Machine-learning estimates, not calculations

InGaZnO4 (P2/m), Ta on Zn's site next to Ti on Ga's site, an ordered alloy / ML-hybrid DFT (HSE06) / E_bind for Ta_Zn⁺ + Ti_Ga⁺ → (Ta_Zn–Ti_Ga)²⁺ (isolated defects minus complex): -0.16 eV
SiC (F-43m), Cl migration by the vacancy mechanism, 3C, on C's site, paired with a vacancy of C, charge 0 / ML-predicted DFT (r2SCAN) / migration barrier: 3.83 eV
HfSiO4 (I41/amd), interstitial C next to interstitial Fe / ML-hybrid DFT (HSE06) (remark: shallow levels aren't counted) / (4+/2+) defect level below the bottom of the conduction band: 5.14 eV
rutile GeO2 (P42/mnm), C on O's site next to interstitial Cr / ML-estimated hybrid DFT (HSE06) / E_bind for Fermi energy at the valence band edge (isolated defects minus complex): -3.53 eV
monoclinic ZrO2 (P21/c), Te on O's site next to interstitial H / ML-predicted hybrid DFT (HSE06) (remark: shallow levels aren't counted) / (+/−) defect level above the top of the valence band: 3.98 eV
Cu2O (Pn-3m, No. 224), pair made of niobium incorporated on the copper sublattice and zirconium incorporated on the copper sublattice (Nb_Cu–Zr_Cu) / ML-predicted hybrid DFT (HSE06) / E_bind for Nb_Cu⁰ + Zr_Cu⁺ → (Nb_Cu–Zr_Cu)⁺ (isolated defects minus complex): 0.58 eV
rocksalt MgO, pair made of carbon incorporated on the oxygen sublattice and indium incorporated on the magnesium sublattice (C_O–In_Mg) / ML-hybrid DFT (HSE06) (remark: shallow levels aren't counted) / (3+/+) defect level above the top of the valence band: 1.74 eV
beta-Ga2O3 (C2/m, No. 12), pair made of chlorine incorporated on the oxygen sublattice and lithium incorporated on the gallium sublattice (Cl_O–Li_Ga) / estimated hybrid DFT (HSE06) (remark: shallow levels aren't counted) / (+/0) defect level above the top of the valence band: 1.15 eV